Estimates, from a fitted model

For each compound: ML-estimated energy gap [eV]; ML-estimated Debye θ [kelvin]; ML-estimated optical dielectric constant
GaN0.9999C0.0001 = 3.37, 636, 5.1
Rb1.95Tl0.05SMn6 = 1.60, 228, 6.3
Cd0.3Ca0.7O [#225] = 3.98, 512, 3.90
Ho2MgRuO6 = 1.02, 453, 5.1
CaGa2SiSe6 = 2.79, 230, 6.2
CuAl0.22Ga0.78Te2 = 1.42, 227, 9.2
Al2Bi3S7Cl = 1.53, 224, 8.4
RhBi2Br2O11 = 2.46, 235, 4.57
CaSnN3 [#148] = 2.12, 482, 5.9
Sn0.2Hf0.8O2 = 5.32, 466, 4.20
GeY3.2Bi0.8Te7 = 0.43, 198, 12.1
RbFeSbTe3 = 0.48, 140, 9.7
Ag4TeO5 = 1.48, 237, 5.8
CsAgZrS3 = 1.80, 206, 6.4
CuCa2InSe4 = 1.80, 219, 6.2
Ga1.9Ag0.2Se2.8 = 2.05, 230, 6.7
MnSn2Te4 = 0.37, 166, 25.1
Cs4KLiGa1.2Gd0.8F12 = 8.32, 236, 2.14
Tb0.6Lu2.4ReO8 = 2.09, 367, 4.75
BiCl7C = 3.58, 147, 3.63
ZnAl0.77Ga1.23Se4 [#227] = 2.42, 274, 6.8
MgAl2Se4 = 3.46, 265, 5.3
LiSn2P3S12 = 2.56, 225, 4.99
MgO3Pd = 1.90, 537, 6.5